## CoNiAl (Pnma)
ML-r2SCAN results
estimated energy band gap: 0.00 eV

## Ca₃HoFeCuGe₅ (P4̄2m, No. 111)
ML-r2SCAN results
remark: 4f levels left out
estimated energy band gap: 0.00 eV